Machine-learning estimates, not calculations

[estimated r²SCAN+rVV10] Pnma GeS(100) with a Pm-3m ErMg(110) overlayer (remark: this method failed a lab check: work of separation): work of separation W_sep = 2 J/m²
[estimated r²SCAN+rVV10] I4mm Pb2ZrTiO6(100) [perovskite (110)] with a Pnma LaLuO3(100) overlayer: work of separation W_sep = 2.7 J/m²
[estimated r²SCAN+rVV10] Pm-3m NdCd(110) with a P6/mmm AlB2(0001) overlayer: work of separation W_sep = 2.8 J/m²
[estimated r²SCAN+rVV10] P-3m1 SnS2(0001) with a Fm-3m BaS(100) overlayer: work of separation W_sep = 0.4 J/m²
[estimated r²SCAN+rVV10] I-42m Cu2HgSiTe4(001) on Fm-3m K2S(111): work of separation W_sep = 0.5 J/m²
[estimated r²SCAN+rVV10] Fm-3m Co2FeSi(100) on I4/mcm W2B(211): work of separation W_sep = 5 J/m²
[estimated r²SCAN+rVV10] F-43m BP(110) with a Pm-3m TbHg(110) overlayer (remark: this method failed a lab check: work of separation): work of separation W_sep = 2.4 J/m²
[estimated r²SCAN+rVV10] Pt(111) on YB2(10−11) (aluminium diboride structure) (remark: this method has passed no lab check, and failed one on pairs that react): work of separation W_sep = 4.1 J/m²
[estimated r²SCAN+rVV10] I4_1/a SrMoO4(001) with a P6_3/mmc Tb(10-10) overlayer (remark: this method failed a lab check: work of separation): work of separation W_sep = 2.1 J/m²
[estimated r²SCAN+rVV10] Pnma Cs2S(001) with a Pnma CaSnO3(010) overlayer: work of separation W_sep = 0.7 J/m²
[estimated r²SCAN+rVV10] P2_1 HfZrO4(102) [ferroelectric hafnia (210)] with a R-3c CaCO3(10-11) overlayer: work of separation W_sep = 1.3 J/m²
[estimated r²SCAN+rVV10] Bi(0001) on TiSi-ended Ti5Si3(10−11) (Mn5Si3 structure) (remark: this method has passed no lab check, and failed one on pairs that react): work of separation W_sep = 1.3 J/m²